Estimates only: a machine-learned model predicted what each named method would give, and no value below is a calculation or measurement. Some random noise has been added.

For the film-substrate work of separation (including relaxation, with the impurity remaining on the surface where it is more stable) for Ni(111) on Si3N4(0001) (β-silicon nitride structure) with 8.0 atoms/nm² of Cl where the two meet (remark: this method failed its lab check), the ML-predicted r2SCAN+rVV10 value is 0.3 J/m2.
The ML-predicted r2SCAN functional places the film-substrate work of separation (including relaxation, with the impurity remaining on the surface where it is more stable) for Cr(110) on matlockite-type LaOBr(001) with 4.9 H atoms per square nanometre where the two meet (remark: not checked against measurements) at 0.16 J/m2.
The short answer is that the ML-predicted r2SCAN+rVV10 separation energy per unit area (after relaxation, impurity kept on the side that minimizes the energy) for the Au(111)/Mo-ended MoB2(0001) (rhombohedral MoB2 structure) boundary decorated with S at a coverage of 0.43 ML (remark: this method has passed no lab check, and failed one on pairs that react) is 0.8 J/m2.
Entry for a pair of adjacent defects in rhombohedral LaAlO3 comprising Zr at an interstitial site and the Ni_Al substitutional defect: ML-predicted HSE06 pairing energy (isolated neutral defects minus neutral pair, positive if bound) = about 7.8 eV.
The ML-predicted HSE06 result for the total binding energy of a cluster of three B and one S substituted next to a vacancy in Ge (remark: all defects neutral) is about 2.9 eV.
Q: What is the ML-predicted r2SCAN interfacial segregation energy (energy at the preferred interface site, taking the semiconductor interior as zero) for the amorphous Ti0.8B0.2O1.63N0.18/SiGe(001) heterointerface hosting one Ga atom in place of a host Si atom (remark: an idealized interface; a learned potential made the glass)? A: -0.23 eV.
In the ML-predicted r2SCAN description of the amorphous Ta0.8B0.2O2.3/Si3Ge(001) interface with a substitutional Te atom (remark: an idealized interface; a learned potential made the glass), the best-site segregation energy (interface minus semiconductor interior) is -1.2 eV.
What does ML-predicted r2SCAN give for the relaxed separation work of the Li(110)-on-anti-CdI2-type Ta2C(0001) interface carrying Cl at an areal density of 3.7 nm^-2 (remark: not checked against measurements)? about 1.5 J/m2.
Note on interstitial Ta and Al at an interstitial site side by side in rhombohedral LaAlO3: binding energy (neutral pair relative to its separate neutral parts, positive if bound) with ML-predicted HSE06 is 0.96 eV.
Modelling one Sb atom in place of a host Ge atom in the first coordination shell of the Mn-on-Ge substitution in germanium (remark: all defects neutral) with ML-predicted HSE06, one finds that the defect-defect binding energy is 1.5 eV.
For a system consisting of the nearest-neighbour configuration of Br at a site normally held by Si and the Co interstitial in SiGe, ordered as zinc blende (the real alloy is random), the ML-predicted HSE06 binding energy (cost of moving the two defects far apart, all species neutral) is 2.0 eV.
Using ML-predicted HSE06, we find that the binding energy (neutral pair relative to its separate neutral parts, positive if bound) for Se at a site normally held by Ge paired with interstitial Pt at nearest-neighbour distance in Ge (Fd-3m) is 0.8 eV.
